# Estimates from a network trained on simulations for possibly hypothetical materials

Task: estimate the ML-r²SCAN with HSE06 band edges result for CoAl on Si(001) (remark: this method failed a lab check).
Answer: electron barrier 0.51 eV

Q: What does ML-r²SCAN with HSE06 band edges give for the CaAu₅/AlGaAs₂(001) interface (remark: this method failed a lab check)?
A: The electron barrier is 0.85 eV.

Task: estimate the ML-r²SCAN with HSE06 band edges result for the ZrZn₂/O-terminated diamond(001) interface (remark: this method failed a lab check).
Answer: electron barrier 3.24 eV

Task: estimate the ML-r²SCAN with HSE06 band edges result for the YPb₃/4H-SiC(0001) interface (remark: this method failed a lab check).
Answer: electron barrier 1.38 eV

Task: estimate the ML-r²SCAN with HSE06 band edges result for the ScFe₂/Si(110) interface (remark: this method failed a lab check).
Answer: electron barrier 0.34 eV

Q: What does ML-r²SCAN with HSE06 band edges give for C49-TiSi2 on diamond(001) (remark: this method failed a lab check)?
A: The electron barrier is 3.77 eV.

Q: What does ML-r²SCAN with HSE06 band edges give for the HfW₂/AlN(101̄0) interface (remark: this method failed a lab check)?
A: The electron barrier is 2.66 eV.

Q: What does ML-r²SCAN with HSE06 band edges give for the TaIr₃/Cd₂SeTe(110) interface (remark: this method failed a lab check)?
A: The electron barrier is -0.20 eV.

Q: What does ML-r²SCAN with HSE06 band edges give for the GdB₆/Si(110) interface, with interfacial Se (remark: this method failed a lab check; 4f levels left out)?
A: The electron barrier is 0.33 eV.

Task: estimate the ML-r²SCAN with HSE06 band edges result for the Ni₃Sn₄/AlGaN₂(0001) interface (remark: this method failed a lab check).
Answer: electron barrier 1.71 eV

Task: estimate the ML-r²SCAN with HSE06 band edges result for Cu3Se2 on O-terminated diamond(111) (remark: this method failed a lab check).
Answer: electron barrier 3.59 eV

Task: estimate the ML-r²SCAN with HSE06 band edges result for the LaSn₃/GaN(0001̄) interface (remark: this method failed a lab check).
Answer: electron barrier 1.21 eV

Q: What does ML-r²SCAN with HSE06 band edges give for the TiGa₃/Si(001) interface (remark: this method failed a lab check)?
A: The electron barrier is 0.36 eV.

Task: estimate the ML-r²SCAN with HSE06 band edges result for PdGa5 on AlGaSb2(110) (remark: this method failed a lab check).
Answer: electron barrier 0.54 eV

Task: estimate the ML-r²SCAN with HSE06 band edges result for the YAs/ZnO(101̄0) interface (remark: this method failed a lab check).
Answer: electron barrier -0.10 eV

Task: estimate the ML-r²SCAN with HSE06 band edges result for CoSn2 on β-Ga2O3(100) (remark: this method failed a lab check).
Answer: electron barrier 0.62 eV

Q: What does ML-r²SCAN with HSE06 band edges give for the Er₅Si₃/InGaP₂(110) interface (remark: this method failed a lab check; 4f levels left out)?
A: The electron barrier is 0.70 eV.

Task: estimate the ML-r²SCAN with HSE06 band edges result for the V₂B₃/InAs(110) interface (remark: this method failed a lab check).
Answer: electron barrier -0.55 eV

Q: What does ML-r²SCAN with HSE06 band edges give for HfRh on InAlP2(001) (remark: this method failed a lab check)?
A: The electron barrier is 0.96 eV.

Q: What does ML-r²SCAN with HSE06 band edges give for the Mo₈P₅/GaN(101̄0) interface (remark: this method failed a lab check)?
A: The electron barrier is 0.86 eV.

Q: What does ML-r²SCAN with HSE06 band edges give for the Zr₂Rh/AlGaN₂(0001) interface (remark: this method failed a lab check)?
A: The electron barrier is 1.05 eV.

Task: estimate the ML-r²SCAN with HSE06 band edges result for the YGa₂/diamond(110) interface (remark: this method failed a lab check).
Answer: electron barrier 4.14 eV

Q: What does ML-r²SCAN with HSE06 band edges give for the Ti₂Pd₃/AlN(101̄0) interface (remark: this method failed a lab check)?
A: The electron barrier is 2.62 eV.

Task: estimate the ML-r²SCAN with HSE06 band edges result for CaMg2 on AlGaN2(0001) (remark: this method failed a lab check).
Answer: electron barrier 1.07 eV

Q: What does ML-r²SCAN with HSE06 band edges give for the W₅Si₃/4H-SiC(0001̄) interface (remark: this method failed a lab check)?
A: The electron barrier is 1.45 eV.

Task: estimate the ML-r²SCAN with HSE06 band edges result for ErSi on 3C-SiC(001) (remark: this method failed a lab check; 4f levels left out).
Answer: electron barrier 0.50 eV

Task: estimate the ML-r²SCAN with HSE06 band edges result for the Zr₆FeAl₂/6H-SiC(0001̄) interface (remark: this method failed a lab check).
Answer: electron barrier 1.07 eV

Q: What does ML-r²SCAN with HSE06 band edges give for the Hf₅Sn₃/GaP(001) interface (remark: this method failed a lab check)?
A: The electron barrier is 1.09 eV.

Task: estimate the ML-r²SCAN with HSE06 band edges result for the MoNi₃/InP(001) interface (remark: this method failed a lab check).
Answer: electron barrier 0.39 eV

Q: What does ML-r²SCAN with HSE06 band edges give for the YPd₃/ZnSe(001) interface (remark: this method failed a lab check)?
A: The electron barrier is 0.72 eV.

Q: What does ML-r²SCAN with HSE06 band edges give for VAu2 on ZnO(000-1) (remark: this method failed a lab check)?
A: The electron barrier is 0.44 eV.

Task: estimate the ML-r²SCAN with HSE06 band edges result for the MnPt₃/AlGaN₂(0001) interface (remark: this method failed a lab check).
Answer: electron barrier 2.31 eV